Machine-learning estimates, not calculations

4H-SiC, complex of Si-site Ge and an interstitial Be atom by surrogate HSE06 hybrid DFT (remark: shallow levels aren't counted) -> (2+/0) charge transition level above the VBM 2.04 eV
monoclinic HfO₂ (space group P2₁/c), complex of Hf-site Li and Hf-site Sc by surrogate HSE06 hybrid DFT (remark: shallow levels aren't counted) -> (−/2−) charge transition level above the VBM 1.42 eV
Si, complex of an Ag substitutional and an interstitial N atom by ML-HSE06 hybrid DFT (remark: shallow levels aren't counted) -> (+/0) charge transition level above the VBM 0.21 eV
zinc-blende SiGe (space group F-43m), C on Si's site next to interstitial N, an ordered alloy by surrogate HSE06 hybrid DFT (remark: shallow levels aren't counted) -> (+/0) charge transition level above the VBM 0.19 eV